Estimates only: a machine-learned model predicted what each named method would give, and no value below is a calculation or measurement. Some random noise has been added.

For a system consisting of a defect pair of a substitutional P impurity and Na in an interstitial position in diamond cubic Si, the surrogate DFT-HSE06 binding energy (positive if they attract) (between neutral defects) is 0.39 eV.
Checked the surrogate DFT-r2SCAN bulk-to-interface segregation energy for substitutional Se placed at the WSi2 (MoSi2 type)-on-SiGe(001) interface (remark: an idealized interface) and got -1.60 eV.
The interstitial binding energy (relative to the existing neutral cluster and a distant neutral interstitial, positive if bound) that surrogate DFT-HSE06 assigns to one Zr atom in an interstitial position held at the dopant-decorated vacancy Al3V in Ge is about 2.2 eV.
Method: surrogate DFT-r2SCAN; property: relaxed separation work; structure: WO3(001) coated with Fe(110), with an amount of O equivalent to 0.78 ML at the boundary (remark: not checked against measurements); value: 0.10 J m-2.
In this work, the binding energy (positive if they attract) (between neutral defects) for Ta at an interstitial site paired with an O vacancy defect (Ta_i–Vac_O) in cassiterite (SnO2) at the surrogate DFT-HSE06 level is 1.0 eV.
For the Ce(111)/C54-type TiSi2(111) stack with N at a coverage of 0.86 ML between the layers (remark: not checked against measurements), the work of adhesion (energy per area to part the interface into relaxed surfaces, leaving the impurity where the energy is lower) expected from surrogate DFT-r2SCAN is about 1.07 J m-2.
In the surrogate DFT-r2SCAN description of the P-on-Si substitution at the interface that SiGe(001) forms with TiGe2 (C54) (remark: an idealized interface), the minimum segregation energy (interface minus semiconductor interior, at the most favourable site) is -1.0 eV.
The entry for the defect in Si-I made by adding one Cr atom in an interstitial position to a cluster of three Mg substituted next to a vacancy records the surrogate DFT-HSE06 neutral-interstitial binding energy as about 1.4 eV.
